At the ML-DFT (r2SCAN) level, a (100) slab of Be6Ga2Se9 [P-4n2] shows an IP of 6.12 eV.